# Approximate values from a learned model for real and hypothetical materials (not calculations)

Pt$_{2}$Ga$_{3}$/Si(100) interface | ML-r2SCAN | areal energy density of the interface: 0.62 J/m²
C$_{6}$H$_{12}$MgO$_{14}$P$_{2}$ in P$\bar{1}$, No. 2, P$_{C}$ defect | ML-HSE06 (remark: further charges may be stable) | (0/-1) CTL above the VBM: 3.20 eV
melt-quenched amorphous Hf$_{0.58}$Ge$_{0.25}$B$_{0.17}$O$_{x}$ | ML-r2SCAN (remark: a learned potential made the glass) | total dielectric constant (electronic + ionic): 12.9
Al3Sc(111) on TiO2(101) (rutile structure) | ML-r²SCAN+rVV10 (remark: this method failed a lab check) | W$_{sep}$: 1.65 J/m²
SrBaLi$_{2}$Sb$_{2}$ in P$\bar{3}$m1, No. 164, (0001) face | ML-r²SCAN+rVV10 | E$_{surf}$: 0.76 J/m²
Zn$_{4}$LaRaRb$_{4}$Si$_{4}$H$_{20}$ in P$\bar{1}$, No. 2 | ML-DD-RSH-CAM with spin-orbit coupling | predicted E$_{gap}$: 3.20 eV
FeAm$_{2}$LiO$_{6}$ in R$\bar{3}$, No. 148 | ML-r²SCAN+U | effective mass of holes: 4.8 mₑ
Sc2O2FCl in P4mm | ML-r2SCAN | r2SCAN high-frequency relative permittivity: 3.84